Estimated by a model fitted to DFT

Q: What does surrogate HSE06 give for the (Mg_Al–S_O) defect complex in α-aluminum(III) oxide (R-3c)?
A: The complex binding energy (> 0 is attractive) for (Mg_Al–S_O)⁺¹ from Mg_Al⁻¹ + S_O⁺² is 1.28 eV.

Q: What does ML-HSE06 give for the (Ga_Sc–Mo_Sc) defect complex in cubic scandium sesquioxide (Ia-3)?
A: The complex binding energy (> 0 is attractive) for (Ga_Sc–Mo_Sc)⁰ from Ga_Sc⁰ + Mo_Sc⁰ is 0.11 eV.

Q: What does ML-estimated HSE06 give for the (N_O–W_Ti) defect complex in anatase titanium(IV) oxide (I4_1/amd)?
A: The complex binding energy (> 0 is attractive) for (N_O–W_Ti)⁺⁷ from N_O⁺⁵ + W_Ti⁺² is -0.83 eV.

Task: estimate the estimated HSE06 result for the (Hf_Zn–Li_i) defect complex in zinc-blende ZnS.
Answer: complex binding energy (> 0 is attractive) for (Hf_Zn–Li_i)⁰ from Hf_Zn⁰ + Li_i⁰ 0.76 eV

Q: What does surrogate HSE06 give for the (Sn_C–Te_Si) defect complex in 4H-carborundum?
A: The complex binding energy (> 0 is attractive) for (Sn_C–Te_Si)⁰ from Sn_C⁰ + Te_Si⁰ is 0.33 eV.

Q: What does surrogate HSE06 give for Se on O's site next to interstitial Zn in InGaZnO4 (P2/m) (an ordered alloy)?
A: The complex binding energy (> 0 is attractive) for neutral pair from neutral constituents is 0.42 eV.

Q: What does ML-predicted HSE06 give for Ca on Ge's site next to interstitial N in alpha-quartz GeO2 (P3121)?
A: The complex binding energy (> 0 is attractive) for (Ca_Ge–N_i)⁻¹ from Ca_Ge⁻² + N_i⁺¹ is 2.68 eV.

Task: estimate the ML-predicted HSE06 result for the (Be_i–F_i) defect complex in zinc-blende Si0.5Ge0.5 (F-43m) (ordered alloy).
Answer: complex binding energy (> 0 is attractive) for (Be_i–F_i)⁺¹ from Be_i⁺² + F_i⁻¹ 1.22 eV

Q: What does surrogate HSE06 give for the (Cl_i–Ni_i) defect complex in diamond cubic elemental silicon (Fd-3m)?
A: The complex binding energy (> 0 is attractive) for (Cl_i–Ni_i)⁺¹ from Cl_i⁺¹ + Ni_i⁰ is 0.27 eV.

Task: estimate the ML-predicted HSE06 result for the (Ge_W–Co_i) defect complex in tungstenite (tungsten(IV) sulfide) (P6_3/mmc).
Answer: complex binding energy (> 0 is attractive) for neutral pair from neutral constituents 1.66 eV

Task: estimate the ML-HSE06 result for the (Mg_Ga–Nb_Ga) defect complex in zinc-blende gallium monoarsenide.
Answer: complex binding energy (> 0 is attractive) for neutral pair from neutral constituents 1.06 eV

Q: What does estimated HSE06 give for the (F_Ge–Mn_i) defect complex in α-germanium?
A: The complex binding energy (> 0 is attractive) for neutral pair from neutral constituents is 2.09 eV.

Q: What does ML-HSE06 give for the (Al_Hf–La_Hf) defect complex in hafnon (hafnium(IV) silicate)?
A: The complex binding energy (> 0 is attractive) for neutral pair from neutral constituents is 1 eV.

Q: What does ML-predicted HSE06 give for the (Ag_Si–Si_N) defect complex in beta-trisilicon tetranitride?
A: The complex binding energy (> 0 is attractive) for (Ag_Si–Si_N)⁺¹ from Ag_Si⁰ + Si_N⁺¹ is 5.42 eV.

Task: estimate the surrogate HSE06 result for the (V_O–Cu_i) defect complex in quartz (silicon(IV) oxide) (P3_221).
Answer: complex binding energy (> 0 is attractive) for (V_O–Cu_i)⁺³ from V_O⁺² + Cu_i⁺¹ -1.45 eV

Task: estimate the surrogate HSE06 result for the (As_N–P_Al) defect complex in w-aluminium nitride.
Answer: complex binding energy (> 0 is attractive) for neutral pair from neutral constituents 1.3 eV

Task: estimate the surrogate HSE06 result for La on W's site next to interstitial Cu in 2H-WSe2 (P63/mmc).
Answer: complex binding energy (> 0 is attractive) for (La_W–Cu_i)⁺¹ from La_W⁰ + Cu_i⁺¹ 0.35 eV

Q: What does estimated HSE06 give for the (V_O–Li_i) defect complex in tetragonal rutile tin(IV) oxide?
A: The complex binding energy (> 0 is attractive) for Fermi energy at the valence band edge is -0.67 eV.

Q: What does ML-predicted HSE06 give for the (Te_O–Cl_i) defect complex in hexagonal lanthanum sesquioxide (P-3m1)?
A: The complex binding energy (> 0 is attractive) for (Te_O–Cl_i)⁻³ from Te_O⁻² + Cl_i⁻¹ is 0.52 eV.

Task: estimate the estimated HSE06 result for the (Mo_Ga–Zr_Ga) defect complex in monoclinic gallium sesquioxide.
Answer: complex binding energy (> 0 is attractive) for neutral pair from neutral constituents 0.08 eV

Task: estimate the ML-estimated HSE06 result for the (Hf_Sn–W_Sn) defect complex in α-tin(II) oxide.
Answer: complex binding energy (> 0 is attractive) for (Hf_Sn–W_Sn)⁺² from Hf_Sn⁰ + W_Sn⁺² 0.03 eV

Q: What does ML-predicted HSE06 give for As on C's site next to Ga on C's site in C (Fd-3m)?
A: The complex binding energy (> 0 is attractive) for (As_C–Ga_C)⁺² from As_C⁺¹ + Ga_C⁺¹ is 0.09 eV.

Q: What does surrogate HSE06 give for the (Ga_Hf–Re_Hf) defect complex in monoclinic ordered Hf0.5Zr0.5O2 (Pc) (ordered alloy)?
A: The complex binding energy (> 0 is attractive) for (Ga_Hf–Re_Hf)⁺² from Ga_Hf⁻¹ + Re_Hf⁺³ is 0.8 eV.

Q: What does ML-estimated HSE06 give for Cl on O's site next to Ni on Si's site in ZrSiO4 (I41/amd)?
A: The complex binding energy (> 0 is attractive) for (Cl_O–Ni_Si)⁺² from Cl_O⁺¹ + Ni_Si⁺¹ is 0.82 eV.

Task: estimate the ML-predicted HSE06 result for the (Hf_Ga–C_i) defect complex in wurtzite gallium mononitride (P6_3mc).
Answer: complex binding energy (> 0 is attractive) for (Hf_Ga–C_i)⁺³ from Hf_Ga⁺¹ + C_i⁺² -0.84 eV

Task: estimate the surrogate HSE06 result for the (Li_In–Fe_i) defect complex in bixbyite diindium trioxide.
Answer: complex binding energy (> 0 is attractive) for (Li_In–Fe_i)⁺¹ from Li_In⁻¹ + Fe_i⁺² 3.37 eV

Q: What does ML-estimated HSE06 give for the (Al_In–O_As) defect complex in CuAu-I ordered In0.5Ga0.5As (P-4m2) (ordered alloy)?
A: The complex binding energy (> 0 is attractive) for Fermi energy at mid-gap is 0.16 eV.

Q: What does surrogate HSE06 give for interstitial Fe next to interstitial Li in BN (F-43m)?
A: The complex binding energy (> 0 is attractive) for (Fe_i–Li_i)⁰ from Fe_i⁻¹ + Li_i⁺¹ is 1.94 eV.

Q: What does ML-predicted HSE06 give for Mo on La's site next to Sr on Al's site in rhombohedral LaAlO3 (R-3c)?
A: The complex binding energy (> 0 is attractive) for (Mo_La–Sr_Al)⁺¹ from Mo_La⁺² + Sr_Al⁻¹ is 0.88 eV.

Q: What does surrogate HSE06 give for the (K_i–K_i) defect complex in zinc-blende ZnSe?
A: The complex binding energy (> 0 is attractive) for neutral pair from neutral constituents is -0.3 eV.

Task: estimate the ML-estimated HSE06 result for the (In_Zr–K_i) defect complex in monoclinic zirconium(IV) oxide (P2_1/c).
Answer: complex binding energy (> 0 is attractive) for (In_Zr–K_i)⁻² from In_Zr⁻¹ + K_i⁻¹ 0.43 eV

Q: What does surrogate HSE06 give for C on Sr's site next to Te on O's site in tetragonal SrTiO3 (I4/mcm)?
A: The complex binding energy (> 0 is attractive) for (C_Sr–Te_O)⁺⁴ from C_Sr⁺² + Te_O⁺² is 1.54 eV.